LiHgOCl (No. 51), neutral missing O atom (VO), O-rich
functional: ML-HSE06 hybrid DFT
formation energy: 1.81 eV

amorphous silicon tantalum titanium oxynitride (Ta/(Si+Ta+Ti) = 0.23, Ti/(Si+Ta+Ti) = 0.16, N/(N+O) = 0.25)
functional: an ML model of a learned potential
density: 3.91 g/cm³

Ag₂MgGeTe₄ (No. 7)
functional: ML-r2SCAN meta-GGA
hole mass: 0.65 m_e

CsNbB₂O₆ (No. 31), substitutional W on the Nb site (WNb)
functional: ML-r²SCAN with HSE06 band edges
remark: further charges may be stable
transition level above valence band (+1/0): 3.96 eV

NaTl₂CrF₆ (sodium thallium chromium fluoride) (No. 146)
functional: ML-r²SCAN+U
electron effective mass: 1.25 electron masses

a-Si₀.₇₃Sr₀.₂B₀.₀₇O₁.₇₆₅
functional: ML-r²SCAN with HSE06's shift
remark: a learned potential made the glass; this method failed a lab check
estimated Tauc gap: 6.63 eV

Pnma Ru4Si3(010) on Fm-3m MgO(100)
functional: ML-r²SCAN+rVV10 with HSE06 band edges
remark: this method failed a lab check
electron barrier: 3.58 eV

1L-MoSSe (Se side down)/CoSi₂(111)
functional: ML-r²SCAN+rVV10
unrelaxed work of separation: 0.39 J/m²